{"formula": "NiTiO3", "sg": "P21/c", "case": "Ti_Ni–Ni_Ti double antisite, charge: 0", "xc": "ML-r2SCAN+U", "formation energy of a close antisite pair [eV]": 0.8}
{"formula": "Cu8Ni", "sg": "I4/mmm", "xc": "ML-r²SCAN", "E_f [eV per atom]": 0.0}
{"formula": "tetragonal TiAl(101)/SiC(110) (F-43m) interface", "xc": "ML-r2SCAN+rVV10 with HSE06 band edges", "remark": "this method failed a lab check", "electron Schottky barrier [eV]": 0.5}
{"formula": "Ni3In8B4O21", "sg": "R3m", "case": "(01-18) surface", "xc": "ML-r2SCAN+U", "ionization potential [eV]": 5.8}